Estimated by a model fitted to DFT

compound	functional	remark	work of separation [J/m²]
Pm-3n V3Sb(111) on Cmce Ga(001)	ML-r²SCAN+rVV10	-	3.21
Bi2Ru2O7(100)/Fe2B(001)	ML-r²SCAN+rVV10	-	2.36
SrBi2Ta2O9(100)/ZnAl2Se4(100)	ML-r²SCAN+rVV10	-	1.05
PtIn2(110)/cubic TaN(100)	ML-r²SCAN+rVV10	-	1.66
Fd-3m ZrMo2(110) on Pnma Ca2GeO4(010)	ML-r²SCAN+rVV10	this method failed a lab check: work of separation	1.78
Ta2Te3(20-1)/NiAs(10-10)	ML-r²SCAN+rVV10	-	0.46
Ru(10-11)/Pd20Te7(11-20)	ML-r²SCAN+rVV10	-	3.46
Pt5Se4(001)/LaRh2(110)	ML-r²SCAN+rVV10	-	2.52
P21/m TaSe3(10-2) on Pm-3m YZn(110)	ML-r²SCAN+rVV10	-	1.93
Pnma IrGe(011) on Cmcm ZrSi2(001)	ML-r²SCAN+rVV10	-	2.68
ScB2(11-20)/MoP2(111)	ML-r²SCAN+rVV10	-	3.03
Ca3SiO(001)/CuGaS2(110)	ML-r²SCAN+rVV10	-	1.33